| Crystal | Symmetry | System | Method | Ionization energy [eV] |
|---|---|---|---|---|
| SiSe3 | P21/m | (10-1) surface, from the bulk band edges | ML-r²SCAN+rVV10 | 5.36 |
| CaLaAgSe2S | Cmcm | (001) surface, from the bulk band edges | ML-r²SCAN+rVV10 | 5.36 |
| CuMn(AsO4)2 | P21/m | (011) surface, from the bulk band edges | ML-HSE06 | 9.22 |
| CaGeP2 | I-42d, No. 122 | (110) slab, from the bulk band edges | ML-r2SCAN | 4.22 |
| Rb2Li2PuO4 | C2/m, No. 12 | (100) slab, from the bulk band edges | ML-r2SCAN | 1.89 |
| BeP2 | P41212, No. 92 | (111) slab, from the bulk band edges | ML-HSE06 | 6.03 |
| K3Sc3HfS8 | R-3m, No. 166 | (0001) slab, from the bulk band edges | ML-r²SCAN+rVV10 | 2.07 |
| K2Si6O13 | C2/m, No. 12 | (010) slab, from the bulk band edges | ML-HSE06 | 7.92 |
| ZnZrN2 | Pna21, No. 33 | (010) slab, from the bulk band edges | ML-HSE06 | 5.02 |
| Mg2O(SeO4) | C2/m, No. 12 | (001) slab, from the bulk band edges | ML-r2SCAN | 8.33 |
| Be2V(PO4)2 | P-3c1, No. 165 | (0001) slab, from the bulk band edges | ML-r²SCAN+U | 4.79 |
| BiAtCl2 | C2/m, No. 12 | (110) slab, from the bulk band edges | ML-HSE06 | 7.07 |
| BaMgSbF | P4/nmm, No. 129 | (001) slab, from the bulk band edges | ML-r2SCAN | 3.01 |
| SnSi15S32 | I-4, No. 82 | (101) slab, from the bulk band edges | ML-r²SCAN+rVV10 | 6.87 |
| YGaO3 | Pnma | (100) surface, from the bulk band edges | ML-r²SCAN+U | 7.12 |
| CuZn2F6 | P21/c, No. 14 | (010) slab, from the bulk band edges | ML-r2SCAN | 7.72 |